Output of a DFT surrogate for real and hypothetical materials (not simulated directly)

Q: What does ML-HSE06+SOC give for the Ga0.8125Al0.1875As–In0.125Al0.0625Ga0.8125As0.1875P0.8125 heterointerface on a (001) GaAs substrate (remark: this method failed a lab check)?
A: The valence band offset ΔEv (positive if lower in In0.125Al0.0625Ga0.8125As0.1875P0.8125) is 0.20 eV.

Q: What does ML-HSE06+SOC give for the In0.25Al0.6875Ga0.0625N–GaN heterointerface on a (0001) GaN substrate (remark: this method failed a lab check)?
A: The valence band offset ΔEv (positive if lower in GaN) is -0.15 eV.